Estimated by a model fitted to DFT

When Te in place of one O atom beside Ga on the Zn site in crystalline InGaZnO4, with Ga and Zn ordered in rows is calculated with ML-predicted HSE06 (remark: shallow levels aren't counted), the thermodynamic +3/+1 level above the valence band is 0.66 eV.

We ran estimated HSE06 on substitutional S on the O sublattice next to a Mn atom at an interstitial site in monoclinic Ga2O3 and found that its pair binding energy at total charge +5 is -1.12 eV.

When the Ba interstitial in the +2 charge state in orthorhombic Si2N2O is calculated with surrogate r2SCAN, the migration enthalpy is 1.23 eV.

We ran ML-HSE06 on C on Si's site next to interstitial Mn in zinc-blende SiC (remark: shallow levels aren't counted) and found that its E(+2/+1) − E_VBM is 1.06 eV.

When a complex of As occupying one O site and one N atom in place of a host O atom at nearest-neighbour separation in monoclinic HfO2 is calculated with ML-estimated HSE06, the binding energy of the +2 complex is 2.58 eV.

We ran ML-predicted HSE06 on Sr replacing a Hf atom next to a Hf interstitial in HfZrO4 (space group Pc) (an ordered alloy) (remark: shallow levels aren't counted) and found that its transition level for 0/-1 relative to the VBM is 4.74 eV.

We ran ML-HSE06 on La at a site normally held by Al in the first coordination shell of one Fe atom in place of a host Al atom in wurtzite AlN (space group P63mc) (remark: shallow levels aren't counted) and found that its transition level above valence band (0/-1) is 3.37 eV.

When P interstitial, q = +1 in zinc-blende CdTe is calculated with estimated r2SCAN, the migration barrier is 0.62 eV.